Estimated by a model fitted to DFT

compound & method & remark & result \\
\hline
hexagonal Tc(10$\bar{1}$1) on top of tetragonal Zr$_{5}$Te$_{4}$(110) & ML-estimated r²SCAN+rVV10 & - & interface separation energy 2.3 J/m² \\
hexagonal LaCu$_{2}$(0001) on top of A15 Nb$_{3}$Au(100) & ML-estimated r²SCAN+rVV10 & - & interface separation energy 3.6 J/m² \\
B2 TiRe(111) on top of rhombohedral BiI$_{3}$(0001) & ML-estimated r²SCAN+rVV10 & this method failed a lab check: work of separation & interface separation energy 1.5 J/m² \\
cubic Nb$_{3}$Sn(111) on top of antifluorite Rh$_{2}$P(111) & ML-estimated r²SCAN+rVV10 & - & interface separation energy 3.7 J/m² \\
tetragonal RbAlF$_{4}$(100) on top of tetragonal Cs$_{2}$HgO$_{2}$(110) & ML-estimated r²SCAN+rVV10 & - & interface separation energy 0.4 J/m² \\
hexagonal TaB$_{2}$(10$\bar{1}$2) on top of cubic BeS(100) & ML-estimated r²SCAN+rVV10 & this method failed a lab check: work of separation & interface separation energy 1.9 J/m² \\
hexagonal CaAgAs(10$\bar{1}$0) on top of hexagonal BeO(11$\bar{2}$0) & ML-estimated r²SCAN+rVV10 & - & interface separation energy 0.6 J/m² \\
L12 ScRh$_{3}$(100) on top of rhombohedral CuRhO$_{2}$(01$\bar{1}$2) & ML-estimated r²SCAN+rVV10 & this method failed a lab check: work of separation & interface separation energy 3.1 J/m² \\
Ir(111) on top of ReB$_{2}$(11$\bar{2}$0) (rhenium diboride type) & ML-estimated r²SCAN+rVV10 & this method has passed no lab check, and failed one on pairs that react & work of interfacial separation per unit area 5.3 J/m² \\
cubic HfRu(110) on top of C15 NdPt$_{2}$(110) & ML-estimated r²SCAN+rVV10 & - & interface separation energy 3.7 J/m² \\
Pm-3m NiAl(110) on C2/m Ga2O3(100) & ML-estimated r²SCAN+rVV10 & this method failed a lab check: work of separation & interface separation energy 1.1 J/m² \\
orthorhombic ZrPtGe(100) on top of tetragonal BaSrTi$_{2}$O$_{6}$(110) [perovskite (100)] & ML-estimated r²SCAN+rVV10 & this method failed a lab check: work of separation & interface separation energy 3.3 J/m² \\
tetragonal Ir$_{3}$Si(110) on top of hexagonal LiPd(0001) & ML-estimated r²SCAN+rVV10 & - & interface separation energy 3.6 J/m² \\
hexagonal Mo$_{2}$GaC(0001) on top of trigonal PtSe$_{2}$(0001) & ML-estimated r²SCAN+rVV10 & - & interface separation energy 2.3 J/m² \\
hexagonal Be(10$\bar{1}$1) on top of tetragonal La$_{2}$O$_{2}$Te(102) & ML-estimated r²SCAN+rVV10 & this method failed a lab check: work of separation & interface separation energy 0.7 J/m² \\
fluorite-type PrH$_{2}$(110) on top of cubic LaH$_{2}$(110) & ML-estimated r²SCAN+rVV10 & - & interface separation energy 1.8 J/m² \\
NiAl(110) on top of MgWO$_{4}$($\bar{1}$11) (wolframite type) & ML-estimated r²SCAN+rVV10 & this method failed a lab check: a work of adhesion's change between two substrates & work of interfacial separation per unit area 0.9 J/m² \\
P63/mmc Tc(10-10) on P6222 TaGe2(0001) & ML-estimated r²SCAN+rVV10 & - & interface separation energy 4.3 J/m² \\
orthorhombic ScGe(001) on top of γ′-Cu$_{3}$Al(100) & ML-estimated r²SCAN+rVV10 & - & interface separation energy 2.1 J/m² \\
hexagonal Ru(10$\bar{1}$0) on top of B2 TiTc(110) & ML-estimated r²SCAN+rVV10 & - & interface separation energy 5.7 J/m² \\
rock-salt HoAs(100) on top of orthorhombic BaNb$_{2}$O$_{6}$(021) & ML-estimated r²SCAN+rVV10 & this method failed a lab check: work of separation & interface separation energy 0.7 J/m² \\
orthorhombic PtGe$_{2}$(110) on top of fcc Pt(100) & ML-estimated r²SCAN+rVV10 & - & interface separation energy 3.8 J/m² \\
rhombohedral MgB$_{9}$N(10$\bar{1}$1) on top of trigonal La$_{2}$O$_{2}$S(0001) & ML-estimated r²SCAN+rVV10 & - & interface separation energy 1.8 J/m² \\
Pm-3n V3Si(100) on I4/mcm Hf2Si(001) & ML-estimated r²SCAN+rVV10 & - & interface separation energy 4.4 J/m² \\
cubic ThN(100) on top of orthorhombic YF$_{3}$(111) & ML-estimated r²SCAN+rVV10 & this method failed a lab check: work of separation & interface separation energy 1.2 J/m² \\
P63/mmc V2AlC(0001) on Fm-3m ZrB12(111) & ML-estimated r²SCAN+rVV10 & - & interface separation energy 7.7 J/m² \\
rhombohedral LaAlO$_{3}$(11$\bar{2}$0) on top of rhombohedral NdAlO$_{3}$(10$\bar{1}$4) & ML-estimated r²SCAN+rVV10 & - & interface separation energy 3.6 J/m² \\
P3221 SiO2(10-11) on Pm-3m SrZrO3(110) & ML-estimated r²SCAN+rVV10 & - & interface separation energy 2.4 J/m² \\
cubic NbC(100) on top of tetragonal HfSiS(001) & ML-estimated r²SCAN+rVV10 & - & interface separation energy 0.7 J/m² \\
tetragonal Ti$_{5}$Te$_{4}$(100) on top of hexagonal Sr(10$\bar{1}$0) & ML-estimated r²SCAN+rVV10 & - & interface separation energy 0.9 J/m² \\
Pm-3n V3Sb(110) on F-43m BAs(110) & ML-estimated r²SCAN+rVV10 & this method failed a lab check: work of separation & interface separation energy 4.5 J/m² \\
CsCl-type TbZn(110) on top of rhombohedral InF$_{3}$(0001) & ML-estimated r²SCAN+rVV10 & this method failed a lab check: work of separation & interface separation energy 2.7 J/m² \\